# Neural-network predictions for materials that may not exist

We ran ML-r2SCAN meta-GGA on the (001) surface of Sc3TiC4 (space group Immm) and found that its work function is 2.43 eV.

When Ag(Co) in LaGa2Co3Ag6O12 (space group Amm2) is calculated with ML-HSE06 hybrid DFT (remark: further charges may be stable), the transition level above valence band (0/-1) is 0.84 eV.

We ran ML-r2SCAN meta-GGA on the (010) Ca7BeMo8O32 surface (space group P1) and found that its surface energy is 0.44 J/m2.

When the (10-1) PaTiO4Cl surface (space group C2/m) (from the bulk band edges) is calculated with ML-r2SCAN meta-GGA, the ionization energy is 8.06 eV.